BaO7S2 (Pm) by ML-r2SCAN meta-GGA → optical reflectivity at photon energies below Eg 0.042